In<sub>0.25</sub>Al<sub>0.6875</sub>Ga<sub>0.0625</sub>N/gallium nitride, pseudomorphic on Al<sub>0.1875</sub>Ga<sub>0.8125</sub>N(0001) by ML-HSE06+SOC (remark: this method failed a lab check) -> hole barrier from the first layer into the second -0.2 eV
AgPt<sub>2</sub>Se<sub>3</sub> in P-3m1 by ML-r2SCAN -> mean electron effective mass 0.21 electron masses
amorphous Ge21Sb18S19Se42 by ML-r2SCAN+rVV10 (remark: a learned potential made the glass) -> formation energy -0.2 eV/atom
CuAl4Sb2O12 in P2/m, at 300 K by ML-r2SCAN -> isotopically pure lattice thermal conductivity 15 W/(m K)
C<sub>20</sub>H<sub>28</sub>N<sub>2</sub>O<sub>10</sub> (013) surface in P-1, from the bulk band edges by ML-HSE06 -> ionization potential 6.4 eV
Ir alloyed with I (T = 900 K) by ML-r2SCAN -> free energy of segregation to grain boundaries -1.7 eV
Zr<sub>2</sub>GeSe<sub>2</sub>SO<sub>3</sub> in P2<sub>1</sub>, vacant selenium site (Va<sub>Se</sub>), in the growth that favours it most by ML-r2SCAN with HSE06 band edges (remark: further charges may be stable) -> formation energy with Fermi level in mid gap 1.6 eV
InSnTaO<sub>6</sub> in P4<sub>2</sub>nm by ML-r2SCAN (remark: without LO-TO splitting) -> highest zone-center phonon frequency 812 cm⁻¹
Ag<sub>2</sub>MgSiSe<sub>3</sub>S in Cm, substitutional phosphorus impurity at the selenium site (P<sub>Se</sub>) by an ML model of the study of a defect (r2SCAN, against HSE06's band edges) (remark: further charges may be stable) -> defect's formation energy in mid-gap, under the growth that favours it 1.0 eV
As<sub>39</sub>Sb<sub>11</sub>S<sub>50</sub> glass by an ML model of a learned potential -> density 3.5 g/cm³
Fm-3m Pt(111) on Fm-3m Mg2Sn(111) by ML-r2SCAN+rVV10 with HSE06 band edges (remark: this method failed a lab check) -> electron barrier 0.0 eV
FeB<sub>2</sub> (iron diboride) in P2<sub>1</sub>3, (210) face by ML-PBEsol -> work function 5.0 eV